ML estimates for possibly hypothetical materials (not calculations)

We ran ML-r2SCAN+U on Pd and Sr on each other's sites in Sr2PdO4 (I4/mmm) (charge: 0) and found that its E_f (close antisite pair) is 4.52 eV. We ran ML-r2SCAN+rVV10 on amorphous Zr₀.₃Si₀.₂₇Mg₀.₂₃Hf₀.₂O₀.₉₄₁N₀.₅₅₃ (remark: a learned potential made the glass) and found that its formation energy E_f is -2.59 eV per atom. When amorphous 89SiO₂-11TiO₂ (mol%) is calculated with ML-r2SCAN meta-GGA (remark: a learned potential made the glass), the DC dielectric constant is 4.30. We ran ML-r2SCAN+rVV10 with HSE06 band edges on Fm-3m RbCl(100) on Pn-3m SiC2N4(100), fit 2 and found that its valence band offset (RbCl relative to SiC₂N₄) is -0.61 eV. When LaCrO₄Cl (C2/m) is calculated with ML-r2SCAN meta-GGA, the m_h* is 2.29 m_e. We ran ML-r2SCAN+rVV10 with HSE06 band edges on cubic PbSe(110) contacted by hexagonal Pt₂Ge(112̄1) (remark: this method failed a lab check) and found that its electron Schottky barrier is -0.04 eV. When La₂NiGa₇ (P4̄m2) is calculated with ML-r2SCAN meta-GGA, the predicted band gap E_g is 0.00 eV. When Y solute in Rh at 600 K is calculated with ML-r2SCAN meta-GGA, the free energy of solute segregation to grain boundaries is -1.20 eV.